Estimates for ideal, clean interfaces

ML-predicted r²SCAN+rVV10 run on P4/nmm InBi(102) on R3m MoS2(0001) (remark: this method failed a lab check: work of separation) finished: work of separation per unit area = 0.27 J/m2
ML-predicted r²SCAN+rVV10 run on film of tetragonal thorium oxytelluride (001) on tetragonal AlInP₂(100) [zincblende (110)] finished: work of separation per unit area = 0.28 J/m2
ML-predicted r²SCAN+rVV10 run on film of tetragonal Nb₃Si(100) on δ-TaNi₃(001) finished: work of separation per unit area = 4.28 J/m2
ML-predicted r²SCAN+rVV10 run on film of hexagonal yttrium disilicide (112̄0) on cubic sodium chloride (110) (remark: this method failed a lab check: work of separation) finished: work of separation per unit area = 0.37 J/m2
ML-predicted r²SCAN+rVV10 run on film of hexagonal yttrium disilicide (112̄0) on rhombohedral chromium germanium telluride (0001) (remark: this method failed a lab check: work of separation) finished: work of separation per unit area = 0.66 J/m2
ML-predicted r²SCAN+rVV10 run on film of γ-Ni(110) on hexagonal BaAgSb(101̄0) (remark: this method failed a lab check: work of separation) finished: work of separation per unit area = 1.67 J/m2
ML-predicted r²SCAN+rVV10 run on film of tetragonal molybdenum dioxide (100) on half-Heusler ThNiSn(110) (remark: this method failed a lab check: work of separation) finished: work of separation per unit area = 1.8 J/m2
ML-predicted r²SCAN+rVV10 run on film of orthorhombic nickel monosilicide (001) on cubic AuZn(110) finished: work of separation per unit area = 2.58 J/m2
ML-predicted r²SCAN+rVV10 run on film of monoclinic tantalum ditelluride (201̄) on hexagonal NbAu₂(112̄0) finished: work of separation per unit area = 1.4 J/m2
ML-predicted r²SCAN+rVV10 run on film of face-centered cubic gold(110) on tetragonal krypton difluoride (112) (remark: this method failed a lab check: work of separation) finished: work of separation per unit area = 1.06 J/m2
ML-predicted r²SCAN+rVV10 run on film of cubic copper tantalum selenide (100) on spinel zinc chromite (100) finished: work of separation per unit area = 1.25 J/m2
ML-predicted r²SCAN+rVV10 run on film of orthorhombic Sr₃As₄(010) on cubic hafnium oxide (111) finished: work of separation per unit area = 0.7 J/m2
ML-predicted r²SCAN+rVV10 run on film of tetragonal Y₂BiO₂(001) on WC-type zirconium monotelluride (112̄0) finished: work of separation per unit area = 1.58 J/m2
ML-predicted r²SCAN+rVV10 run on P6/mmm NbB2(0001) on Cmc21 Al4CO4(110) (remark: this method failed a lab check: work of separation) finished: work of separation per unit area = 1.51 J/m2
ML-predicted r²SCAN+rVV10 run on Fm-3m LaBi(100) on P63/mmc Mo2GaC(10-12) finished: work of separation per unit area = 1.86 J/m2
ML-predicted r²SCAN+rVV10 run on film of ε-Ni₃N(0001) on apatite Ca₅P₃O₁₂F(0001) (remark: this method failed a lab check: work of separation) finished: work of separation per unit area = 0.69 J/m2
ML-predicted r²SCAN+rVV10 run on film of rock-salt niobium nitride (100) on CsCl-type VTc(110) finished: work of separation per unit area = 3.57 J/m2
ML-predicted r²SCAN+rVV10 run on film of CsCl-type TiRe(110) on hexagonal magnesium(0001) finished: work of separation per unit area = 2.89 J/m2
ML-predicted r²SCAN+rVV10 run on film of antifluorite potassium sulfide (111) on tetragonal germanium dioxide (101) finished: work of separation per unit area = 0.5 J/m2
ML-predicted r²SCAN+rVV10 run on film of δ-TaNi₃(100) on L12 trinickel silicide (110) finished: work of separation per unit area = 4.47 J/m2
ML-predicted r²SCAN+rVV10 run on film of cubic trimolybdenum silicide (100) on hexagonal Ti₃Se₄(101̄0) finished: work of separation per unit area = 2.29 J/m2
ML-predicted r²SCAN+rVV10 run on film of cubic TiPtGe(110) on tetragonal AgLaOS(001) finished: work of separation per unit area = 2.26 J/m2
ML-predicted r²SCAN+rVV10 run on film of tetragonal InGaSb₂(100) [zincblende (110)] on trigonal hafnium diselenide (0001) finished: work of separation per unit area = 0.24 J/m2
ML-predicted r²SCAN+rVV10 run on film of CsCl-type TbMg(110) on orthorhombic trinickel boride (011) finished: work of separation per unit area = 3.67 J/m2